MnCuF₆ in Fm-3m by ML-HSE06 -> birefringence 0.00
HoSF in P2/m by ML-r2SCAN and HSE06 -> birefringence 0.18
W2SnLaO6 in P21/c by ML-HSE06, of the electrons alone, at long wavelengths -> birefringence 0.21
BS₂Na₃ in C2/c by ML-HSE06 -> birefringence 0.19
GaCrO3 in R-3 by ML-HSE06 -> birefringence 0.02
Tl₂P₂B₇ in Cc by ML-r2SCAN and HSE06 -> birefringence 0.23
CsMg₂SbF₁₀ in R-3 by ML-r2SCAN -> birefringence 0.01
Bi₂O₄F in Cc by ML-HSE06 -> birefringence 0.28
Be2Al2O5 in P1 by ML-r2SCAN, of the electrons alone, at long wavelengths -> birefringence 0.03
iridium tetraiodide in Fdd2 by ML-HSE06 -> birefringence 0.39
Ca₂CrN₃ in P-1 by ML-r2SCAN -> birefringence 0.41
Ag₂Ga₂SiS₆ in Cc by ML-r2SCAN -> birefringence 0.06
Pb₃(SO₃)₂I₂ in C2/c by ML-HSE06 -> birefringence 0.15
SbP₅O₁₄ in Pnma by ML-r2SCAN -> birefringence 0.04
silver aluminum telluride in Pm by ML-HSE06 -> birefringence 0.21
RbYO₂ in R-3m by ML-r2SCAN -> birefringence 0.10